* trigonal Rh5La6 [P-31m], (11-20) slab: ML-r2SCAN meta-GGA work function 2.65 eV
* Al(111)/SrSnO3(010) contact: ML-r2SCAN+rVV10 with HSE06 band edges (remark: this method failed a lab check) electron barrier 0.03 eV
* tetragonal ordered RhGa0.2Al0.8 [P4/mmm]: ML-r2SCAN meta-GGA predicted band gap 0.00 eV
* Be4B/AlAs(001) Schottky contact: ML-r2SCAN with HSE06 band edges (remark: this method failed a lab check) electron barrier 0.71 eV
* Na2ReO3 [P63/mcm], (11-20) surface, from the bulk band edges: ML-HSE06 hybrid DFT ionization energy 4.00 eV
* IrGe4(0001) grown on Li2O(111): ML-r2SCAN+rVV10 (remark: this method failed a lab check) work of separation 0.83 J/m²
* Fm-3m NaBr(110) on Im-3 IrAs3(110): ML-r2SCAN+rVV10 (remark: this method failed a lab check) work of separation 0.63 J/m²
* MnAl [P4/mmm]: ML-r2SCAN meta-GGA phonon-limited resistivity at 300 K 14.4 μΩ cm
* amorphous Si0.46La0.39Y0.15Ox: ML-HSE06 hybrid DFT (remark: a learned potential made the glass) predicted gap with tail states 5.69 eV
* Co2MnGe(111)/Na2Se(111) contact: ML-r2SCAN+rVV10 with HSE06 band edges (remark: this method failed a lab check) electron barrier 0.18 eV
* Cu2MgMn3O8 [P4332]: ML-PBEsol+U (remark: without LO-TO splitting) top optical phonon 641 cm-1
* BaAl2Au2F14 [I422], at 300 K: ML-r2SCAN meta-GGA isotopically pure lattice thermal conductivity 1.26 W/(m K)
* orthorhombic Ti7B6C3 [Cmmm], (010) slab: an ML model of the study of adsorption in HSE06 (starting from r2SCAN's structures) adsorption energy of CH3 by HSE06 -0.08 eV
* orthorhombic V2TiP [Cmcm]: ML-r2SCAN meta-GGA shear modulus 110 GPa
* tetragonal Cd2OPo [I-42d], (103) slab: ML-r2SCAN meta-GGA surface energy 0.35 J/m2
* amorphous Al0.7B0.23Zn0.07Ox: ML-r2SCAN+rVV10 (remark: a learned potential made the glass) Young's modulus 129 GPa
* GaAs/AlAs0.5625P0.4375 on AlAs(001): ML-HSE06 + spin-orbit coupling (remark: this method failed a lab check) hole barrier from the first layer into the second 0.72 eV
* MnPd(001) grown on SrMg2Bi2(10-11): ML-r2SCAN+rVV10 (remark: this method failed a lab check) work of separation 1.53 J/m²
* Mo2C/Si(110) Schottky contact: ML-r2SCAN meta-GGA interface energy 1.17 J/m²
* tetragonal VMnTa6S7 [P4/mmm], neutral vanadium vacancy defect, V-rich: ML-r2SCAN+rVV10 defect formation energy 1.24 eV
* MnAl(101)/CuBS2(110) contact: ML-r2SCAN+rVV10 with HSE06 band edges (remark: this method failed a lab check) electron barrier 1.22 eV
* tetragonal Ni9VZr2 [P4/mmm]: ML-r2SCAN meta-GGA plasma frequency 2.31 eV
* BiAuO3 [Pbcm], Bi migration by the vacancy mechanism, charge: 3, path: the easiest: ML-HSE06 on a learned potential's paths migration barrier 2.25 eV
* tetragonal Pd9TaSc2 [P4/mmm]: ML-r2SCAN meta-GGA energy of formation -0.78 eV/atom
* Sr2B2SeO8 [P1], interstitial O: ML-r2SCAN with HSE06 band edges (remark: further charges may be stable) transition level above valence band (0/-1) 2.54 eV
* orthorhombic ScMgCuSe3 [Cmcm], Cu antisite on the Sc site: ML-r2SCAN+rVV10 with HSE06 band edges (remark: further charges may be stable) transition level above valence band (0/-1) 0.09 eV
* Ta2NbW5 [I4/mmm]: ML-r2SCAN meta-GGA energy of formation -0.07 eV/atom
* YScO3(100)/CdF2(110) heterojunction: ML-r2SCAN+rVV10 with HSE06 band edges valence offset (film less substrate) 2.78 eV
* orthorhombic GaTlO3 [Pna21]: ML-HSE06 hybrid DFT energy of formation -1.22 eV/atom
* amorphous zirconium boron oxynitride (Zr0.71B0.29O0.538N0.878): ML-r2SCAN+rVV10 (remark: a learned potential made the glass) density 4.96 g/cm³
* tetragonal HfBaN2 [P4/nmm], vanadium on the Hf site: ML-HSE06 hybrid DFT (remark: further charges may be stable) transition level above valence band (+1/0) 1.13 eV
* amorphous zirconium yttrium oxynitride (Zr0.81Y0.19O0.799N0.737): ML-r2SCAN+rVV10 (remark: a learned potential made the glass) formation energy -2.69 eV/atom